# Values estimated by a neural network for known or invented materials

formula	space group	method	εs
MgZn2As2	P42/nmc, No. 137	ML-r2SCAN meta-GGA	29.1
NaDyF4	Pnma, No. 62	ML-r2SCAN meta-GGA	8.8
ZnPuP2	I-42d, No. 122	ML-r2SCAN meta-GGA	26.3
Ba2MnGa6O12	R-3, No. 148	ML-r2SCAN+U and HSE06	13.1
MgBeSe2	Pmc21, No. 26	ML-r2SCAN and r2SCAN+rVV10	7.4
Ni2SiSe3	Cc, No. 9	ML-r2SCANh	13.7
BiYSe3	P21/m, No. 11	ML-r2SCAN and r2SCAN+rVV10	25.3
Ba3Al2O6	R3, No. 146	ML-PBE0	14.2
CdSO4·H2O	C2/c, No. 15	ML-r2SCAN+U and HSE06	6.8
BaCoSbO5	C2/c, No. 15	ML-r2SCAN+U and HSE06	14.9
Ca4Ga4O11	Pm, No. 6	ML-r2SCAN+U and HSE06	12.7
K2Pb2Si2O7	P-3, No. 147	ML-r2SCAN meta-GGA	9.4
trizirconium tetranitride	Fd-3m, No. 227	ML-r2SCAN meta-GGA	88
RbMgAs	P-62m, No. 189	ML-r2SCAN and r2SCAN+rVV10	10.6
KRbO	C2/m, No. 12	ML-r2SCAN meta-GGA	9.0
Hf3As2Se9	P31m, No. 157	ML-r2SCAN+rVV10	31.0
B2TeO5	R-3m, No. 166	ML-r2SCAN and r2SCAN+rVV10	10.5
Rb3Na3ZnH8	Pbam	ML-r2SCAN meta-GGA	7.7
K2Si3Sn2Ir3	Cmcm, No. 63	ML-r2SCAN meta-GGA	18.0
CuHfBr6	R-3, No. 148	ML-PBE0	10.1
GeAs2S7	P21/c, No. 14	ML-r2SCAN meta-GGA	7.1
Ac2Pr2Te3O4	P3m1, No. 156	ML-r2SCAN meta-GGA	18.4
CaAg2SnS4	I222, No. 23	ML-r2SCAN meta-GGA	14.7
calcium metaborate	Cc, No. 9	ML-HSE06 hybrid DFT	8.5
CaInCrTiS6	P21	ML-r2SCAN+U, with HSE06's ε∞	29.0
KScPtO4	P63	ML-r2SCAN meta-GGA	9.6
MnPd2O6	P-31m, No. 162	ML-r2SCAN+rVV10 and HSE06	12.8
SrCaV4O12	Cmce, No. 64	ML-r2SCAN meta-GGA	8.9
AgBS2O8	P6422, No. 181	ML-HSE06 hybrid DFT	5.90
Bi2SeS2	R-3m	ML-r2SCAN and r2SCAN+rVV10	63.5
Ba3Y4P2O14	Pc, No. 7	ML-r2SCAN meta-GGA	16.9
CaReO3	C2/c, No. 15	ML-r2SCAN meta-GGA	20.0